At the ML-r²SCAN+rVV10 with HSE06 band edges level, an Ag (100) (Fm-3m) contact to SrTa2O6 (100) (Pnma) (remark: this method failed a lab check) shows an n-type barrier height of 0.37 eV. According to ML-r²SCAN+rVV10 with HSE06 band edges, Fm-3m Cu(110) on P41212 SiO2(001) (remark: this method failed a lab check) has an n-type barrier height of 3.50 eV. According to ML-r²SCAN+rVV10 with HSE06 band edges, Pm-3m VRh3(100) on P63/mmc InSe(0001) (remark: this method failed a lab check) has an n-type barrier height of 0.45 eV. At the ML-r²SCAN+rVV10 with HSE06 band edges level, Pm-3m PrMg(100) on I4/mcm TlInSe2(110) (remark: this method failed a lab check; 4f levels left out) shows an n-type barrier height of -0.09 eV. At the ML-r²SCAN+rVV10 with HSE06 band edges level, R-3m LiPb(11-20) on P-3m1 Pd3P2S8(0001) (remark: this method failed a lab check) shows an n-type barrier height of 0.42 eV. According to ML-r²SCAN+rVV10 with HSE06 band edges, a TbAs (100) (Fm-3m) contact to Ge (100) (Fd-3m), lattice match 2 (remark: this method failed a lab check; 4f levels left out) has an n-type barrier height of 0.66 eV. At the ML-r²SCAN+rVV10 with HSE06 band edges level, a TiN (100) (Fm-3m) contact to ZrGeTe4 (010) (Cmc2_1) (remark: this method failed a lab check) shows an n-type barrier height of 0.30 eV. At the ML-r²SCAN+rVV10 with HSE06 band edges level, a TbTe (100) (Fm-3m) contact to SrIn2O4 (100) (Pnma) (remark: this method failed a lab check; 4f levels left out) shows an n-type barrier height of -0.28 eV.